The following values are all machine-learning estimates of the named functional's results, rather than calculations or measurements. Some random noise has been added.

For a pair made of Sb-site Se and the Cl interstitial in GaSb, the binding energy for neutral pair from neutral constituents (isolated defects minus complex) at the ML-predicted HSE06 hybrid DFT level of theory is 0.97 eV.
The ML-predicted r²SCAN+rVV10 functional places the impurity-modified work of separation for the Co (0001)/BaO (001) boundary decorated with 6.6 atoms/nm² of F (remark: this method failed a lab check: a work of adhesion's change between two substrates) at about 1.29 J m-2.
Here the dopant segregation energy (best interface site relative to the semiconductor interior, negative if the interface is preferred) for an interface between Yb and SiGe (100) containing an interstitial Ag atom (remark: an idealized interface) is given by ML-predicted r2SCAN meta-GGA as about -3.8 eV.
The short answer is that the ML-predicted r²SCAN+rVV10 work of separation for Y2Si2O7 (110) coated with Pt3Sn (111), with 9.5e14 atoms/cm² of O at the boundary (remark: this method failed a lab check: a work of adhesion's change between two substrates) is 1.2 J m-2.
With the ML-predicted r²SCAN+rVV10 functional, the relaxed interfacial work of separation for Hf (0001)/Pd2Si (11-21) with 2.8e14 Al atoms per square centimetre between film and substrate (remark: this method has passed no lab check, and failed one on pairs that react) works out to 3.6 J m-2.
[ML-predicted r²SCAN+rVV10] The relaxed adhesion energy (work per area to split the interface, minimized over which surface keeps the impurity) for the interface between Ag (111) and Ni2Si (210) containing 2.4 atoms/nm² of Mg (remark: this method has passed no lab check, and failed one on pairs that react) is about 2.1 J m-2.
The segregation energy (best interface site versus semiconductor bulk, negative values favour pile-up) obtained with ML-predicted r2SCAN meta-GGA for a single Te atom replacing Ge at the junction of Pt2Ge and Ge (100) (remark: an idealized interface) is -2.0 eV.
ML-predicted r²SCAN+rVV10 relaxed work of adhesion for a layer of TiN (001) on a substrate of LaAlO3 (11-20) with 8.7e14 O atoms per square centimetre sandwiched between them (remark: this method failed a lab check: a work of adhesion's change between two substrates): 1.6 J m-2.
In ML-predicted HSE06 hybrid DFT, the binding energy (positive if bound) for neutral pair from neutral constituents associated with Sr on Ga's site next to Ti on Ga's site in zinc-blende GaAs (F-43m) is 1.8 eV.
Note on an interstitial Ru atom paired with a Zn dopant on a W site in 2H-WSe2: pairing energy for neutral defects (> 0 is attractive) with ML-predicted HSE06 hybrid DFT is about 3.1 eV.
